At the ML-r²SCAN level, Ho2Th2Mn6Ge6N in C2/m (remark: probably metallic, and in good metals electrons carry most of the heat) shows a minimum lattice thermal conductivity of 0.83 W/(m K). According to ML-r²SCAN, Ni9Ge2S in P4/mmm (remark: probably metallic, and in good metals electrons carry most of the heat) has a minimum lattice thermal conductivity of 1.4 W/(m K). At the ML-r²SCAN level, GeBiSe in P2₁3, cubic (remark: probably metallic, and in good metals electrons carry most of the heat) shows a minimum lattice thermal conductivity of 0.32 W/(m K). At the ML-r²SCAN level, LaZn6Pt2 in P4/mmm (remark: probably metallic, and in good metals electrons carry most of the heat) shows a minimum lattice thermal conductivity of 0.62 W/(m K). At the ML-r2SCAN+rVV10 level, Ba₃P₂S₈ in R3̄m, rhombohedral shows a minimum lattice thermal conductivity of 0.59 W/(m K). At the ML-r²SCAN level, Mo₅NbTa₆ in Cmmm, orthorhombic (remark: probably metallic, and in good metals electrons carry most of the heat) shows a minimum lattice thermal conductivity of 0.77 W/(m K). According to ML-r²SCAN, Pd₇MnTe₂ in I4/mmm, tetragonal (remark: probably metallic, and in good metals electrons carry most of the heat) has a minimum lattice thermal conductivity of 0.65 W/(m K). According to ML-r²SCAN, GaNbO3 in C2/m has a minimum lattice thermal conductivity of 1.1 W/(m K). According to ML-r²SCAN, PtHfAl₄ in P4/mmm, tetragonal (remark: probably metallic, and in good metals electrons carry most of the heat) has a minimum lattice thermal conductivity of 0.9 W/(m K). At the ML-r²SCAN level, TiTa3C2P2 in P3m1 (remark: probably metallic, and in good metals electrons carry most of the heat) shows a minimum lattice thermal conductivity of 1.4 W/(m K). According to ML-r²SCAN, SnCs₃F₆ in P2₁/c, monoclinic has a minimum lattice thermal conductivity of 0.38 W/(m K). According to ML-r²SCAN, Al₅Y₃O₁₂ in Ia3̄d, cubic has a minimum lattice thermal conductivity of 2.1 W/(m K). At the ML-r2SCAN+U level, Co₂Mn₂SrBaO₁₂ in P1̄, triclinic shows a minimum lattice thermal conductivity of 1.0 W/(m K). At the ML-r²SCAN level, V3TaRh2 in P4/mmm (remark: probably metallic, and in good metals electrons carry most of the heat) shows a minimum lattice thermal conductivity of 1.0 W/(m K). According to ML-r2SCAN+rVV10, In2BiBa8 in P-1 (remark: probably metallic, and in good metals electrons carry most of the heat) has a minimum lattice thermal conductivity of 0.21 W/(m K). At the ML-r²SCAN level, PtRbTe in P2₁3, cubic shows a minimum lattice thermal conductivity of 0.30 W/(m K).